Machine-learning estimates, not calculations

Crystal	Functional	Remark	Ideal work of separation [J/m2]
NbC(100) [Fm-3m] deposited on LuPd(110) [Pm-3m]	ML-predicted r2SCAN+rVV10	-	2.21
P21/m NbSe3(001) on P4/mbm Hf3Ge2(110)	ML-predicted r2SCAN+rVV10	-	2.71
Pm-3m TiIr3(110) on Fm-3m GeTe(100)	ML-predicted r2SCAN+rVV10	this method failed a lab check: work of separation	3.17
Pd(110) [Fm-3m] deposited on ScAlN₂(010) [Pmc2₁] [wurtzite (10-10)]	ML-predicted r2SCAN+rVV10	this method failed a lab check: work of separation	2.7